Surrogate-model predictions for real and hypothetical materials.

Cr solute in hcp Co at 700 K | ML-r²SCAN | segregation free energy at grain boundaries (ΔF_seg): -0.17 eV
Be2P2O7 (P21/c) | ML-r²SCAN | high-frequency dielectric constant ε∞ (r2SCAN): 2.59
amorphous Ho0.6Ti0.4O1.7 on 4H-SiC | ML-r2SCAN with hybrid band edges (remark: a learned potential made the glass; this method failed a lab check; 4f levels left out) | conduction-band offset ΔEc (barrier for electrons): -0.07 eV
a-Sn0.61Si0.24In0.1Mg0.05O1.9 | ML-r2SCAN+rVV10 (remark: a learned potential made the glass) | tensile modulus: 106 GPa
C16H9NO2S (P-1) | ML-r2SCAN+rVV10 | conduction-band effective mass: 6.0 m_e
Ba2TmNbO6 (Fm-3m), C on Ba's site | ML-HSE (remark: further charges may be stable; 4f levels left out) | (+/0) donor level above the valence band: 2.57 eV
BaCaB10O14F6 (Cmc21) | ML-r²SCAN | static relative permittivity: 4.67
a-Ge0.31Te0.11Se0.39S0.19 | ML-r2SCAN+rVV10 (remark: a learned potential made the glass) | formation energy E_f: -0.17 eV atom⁻¹
Gd22Mg7O40 (Cm) | ML-HSE | predicted bandgap: 4.86 eV
HfGa3/ZnSe (001) interface | ML-r²SCAN | specific interfacial energy: 0.55 J m-2
AlGa3As4 (P-43m), Li substituting for Ga | ML-HSE (remark: further charges may be stable) | (0/−) acceptor level above the valence band: 0.09 eV
junction between β-(Al0.125Ga0.875)2O3 and β-Al0.75In0.5Ga0.75O3 on β-Al0.75In0.25GaO3(010) | an ML model of a dielectric-dependent hybrid + spin-orbit coupling (remark: this method failed a lab check) | valence band step from β-Al0.75In0.5Ga0.75O3 to β-Al0.25Ga1.75O3: -0.02 eV
ScY3P4 (C2/m) | ML-GGA-PBEsol | resistivity ρ at 300 K: 26.9 μΩ·cm
Ce4CaBa3As8 (R-3m), C substituting for As | ML-HSE (remark: further charges may be stable) | (+/0) donor level above the valence band: 0.30 eV
a-As0.36Sb0.13Se0.51 | ML-r2SCAN with HSE06's shift (remark: a learned potential made the glass; this method failed a lab check) | predicted Tauc bandgap Eg: 1.37 eV
Fm-3m MgS(100) on Pm-3m KHgF3(110) | ML-r2SCAN+rVV10 (remark: this method failed a lab check) | work of separation W_sep: 1.06 J m-2